Predictions of a model fitted to DFT

Calculations on Ba(110) on Nb2O5(110) (B-type pentoxide structure) with ML-r2SCAN+rVV10 (remark: this method failed a lab check) yield a work of separation of 2.20 J/m².